| compound | space group | method | predicted band gap [eV] |
|---|---|---|---|
| MnTe2Se4 | R-3m | ML-r2SCAN+rVV10 | 0.00 |